Formula  Space group  Method  Reflectance (dip in reflectance) [%]
Rh2ZrPd4Zn  R-3m  ML-r2SCAN  52.8
BaHgBi2  I4/mmm, tetragonal  ML-r²SCAN+rVV10  42.1